We used a machine-learned model to estimate what the named method would give for every value below; these are not calculations or measurements. Some random noise has been added.

System: a complex of a Bi substitutional on C and Mn in an interstitial position in 4H-CSi (P6₃mc); functional: ML-predicted HSE06; pairing energy (neutral pair from neutral constituents, isolated defects minus complex): 0.2 eV.
The table lists the ML-predicted r2SCAN best-site segregation energy for a single B atom replacing Ge at the buried interface of VNi₃-covered Ge(110) (remark: an idealized interface) as -0.22 eV.
Method: ML-predicted HSE06; property: pair binding energy (energy of the isolated neutral defects minus that of the neutral pair); structure: substitutional Zr on the W site in the first coordination shell of the Ta adatom in WSe₂ monolayer; value: 1.8 eV.
Method: ML-predicted HSE06; property: pair binding energy for neutral defects (positive = bound); structure: vanadium at the zinc position neighboring bismuth at the indium position in InGaZnO4 (P2/m, ordered alloy phase); value: 0.9 eV.
Going by ML-predicted HSE06, the binding energy of the complex for neutral pair from neutral constituents (> 0 is attractive) for the Na_Si-Au_Si associate in Si-I should be 1.8 eV.
Checked the ML-predicted r2SCAN interface segregation energy (lowest-energy interface site minus semiconductor bulk site) for a single Au interstitial sitting between the TiGe₂ (C54) film and the Ge(111) surface (remark: an idealized interface) and got -1.9 eV.
Q: What is the ML-predicted HSE06 binding energy (neutral defects, energy cost of separating the pair) for a pair made of a substitutional Mo dopant and a N interstitial in diamond-cubic germanium (Fd-3m)? A: about 3.1 eV.
Entry for delafossite-structured PdCoO₂(011̄2) coated with CuPd(110), with B at a dose of 7.7e14 cm^-2 at the boundary (remark: not checked against measurements): ML-predicted r2SCAN relaxed separation energy per unit area = 2.0 J/m².
System: RuAl(110) on rhombohedral oxyfluoride-structured YOF(0001) with 0.38 ML of N where the two meet (remark: this method failed a lab check: a work of adhesion's change between two substrates); functional: ML-predicted r2SCAN+rVV10; relaxed interfacial work of separation: about 0.4 J/m².
For a system consisting of an overlayer of Ir(111) on rock salt-structured TiN(110) with 2.4e14 atoms/cm² of Zr at the buried interface (remark: not checked against measurements), the ML-predicted r2SCAN relaxed work of separation (cost per unit area of detaching the film, with the impurity on the more favourable face) is 2.8 J/m².
This section concerns Bi(0001)/wurtzite-structured AlN(101̄0) with 0.67 ML of C between film and substrate (remark: this method failed its lab check), whose work of separation (relaxed separated slabs minus the joined interface, per unit area, with the impurity on its preferred side) in ML-predicted r2SCAN+rVV10 is 0.9 J/m².
In this work, the interfacial segregation energy for the Zn-on-Si substitution at the interface of Si(100) with an overlayer of Al₂O₃ (remark: an idealized interface; a learned potential made the glass) at the ML-predicted r2SCAN level is -0.09 eV.
For Zr on Ge's site next to interstitial Mn in diamond-cubic Ge (Fd-3m), we find the ML-predicted HSE06 binding energy Eb (positive if bound) for neutral pair from neutral constituents to be 1.7 eV.
Estimated pairing energy (neutral pair from neutral constituents, energy cost of separating the pair) for Cl on O's site next to interstitial Ti in MgO (Fm-3m) (ML-predicted HSE06): about 0.2 eV.
[ML-predicted r2SCAN+rVV10] The film-substrate work of separation (including relaxation, with the impurity remaining on the surface where it is more stable) for a film of Pt(001) on rock salt-structured LiCl(001) with C at a coverage of 0.38 ML at the interface (remark: this method failed a lab check: a work of adhesion's change between two substrates) is 0.49 J/m².
